Compound; Method; Remark; Result
Si0.13B0.46N0.25H0.16 glass (density 1.953 g/cm³); ML-r2SCAN; a learned potential made the glass; εs 8.2
AlN/In0.25Al0.75N on ZnO(0001); ML-HSE06 + SOC; this method failed a lab check; barrier height for holes going from the first layer to the second layer -0.21 eV